Estimated by a model fitted to DFT

formula & method & remark & result \\
\hline
Zn(0001)–rutile-type MgF2(101) interface & ML-predicted r2SCAN+rVV10 & this method failed a lab check: a work of adhesion's change between two substrates & work of interfacial separation per unit area 0.31 J m⁻² \\
Zn(0001)–TiO2(001) (anatase type) interface & ML-predicted r2SCAN+rVV10 & this method failed a lab check: a work of adhesion's change between two substrates & work of interfacial separation per unit area 0.59 J m⁻² \\
P6_3/mmc MoSe2(0001) on a P6_3mc GaN(0001)B substrate & ML-predicted r2SCAN+rVV10 & - & interface separation energy 0.42 J m⁻² \\
C2/c ZrMo2O8(20-1) on a Fddd BaAu2P4(011) substrate & ML-predicted r2SCAN+rVV10 & - & interface separation energy 0.84 J m⁻² \\
P6/mmm TaB2(0001) on a Pm-3m LiTl(111) substrate & ML-predicted r2SCAN+rVV10 & - & interface separation energy 2.62 J m⁻² \\
P-62m Pd2Si(10-10) on a P-1 HfZrO4(101) [baddeleyite (-101)] substrate & ML-predicted r2SCAN+rVV10 & this method failed a lab check: work of separation & interface separation energy 1.74 J m⁻² \\
Zn(0001)–zircon-type YPO4(100) interface & ML-predicted r2SCAN+rVV10 & this method failed a lab check: a work of adhesion's change between two substrates & work of interfacial separation per unit area 0.47 J m⁻² \\
P6_3/mmc Be(0001) on a Pnma Sn2S3(001) substrate & ML-predicted r2SCAN+rVV10 & this method failed a lab check: work of separation & interface separation energy 0.55 J m⁻² \\
P-6m2 MoC(10-10) on P42/nmc HgI2(001) & ML-predicted r2SCAN+rVV10 & this method failed a lab check: work of separation & interface separation energy 0.43 J m⁻² \\
P6_3/mmc Lu(0001) on a R3m InSe(0001) substrate & ML-predicted r2SCAN+rVV10 & this method failed a lab check: work of separation & interface separation energy 2.06 J m⁻² \\
P4_2/mnm MoO2(001) on a F-43m BAs(110) substrate & ML-predicted r2SCAN+rVV10 & this method failed a lab check: work of separation & interface separation energy 1.54 J m⁻² \\
P63/mmc Os(10-11) on I-42d AgAlSe2(110) & ML-predicted r2SCAN+rVV10 & this method failed a lab check: work of separation & interface separation energy 2.46 J m⁻² \\
AgMg(110)–Ga2O3(100) (β-gallia type) interface & ML-predicted r2SCAN+rVV10 & this method failed a lab check: a work of adhesion's change between two substrates & work of interfacial separation per unit area 0.79 J m⁻² \\
F-43m CuI(111)A on a P-3m1 CaCd2P2(0001) substrate & ML-predicted r2SCAN+rVV10 & - & interface separation energy 0.74 J m⁻² \\
P-6m2 WC(10-11) on a P2_12_12 Pd7Se4(110) substrate & ML-predicted r2SCAN+rVV10 & - & interface separation energy 3.36 J m⁻² \\
Fm-3m VN(100) on a Fm-3m Li2S(110) substrate & ML-predicted r2SCAN+rVV10 & this method failed a lab check: work of separation & interface separation energy 0.8 J m⁻² \\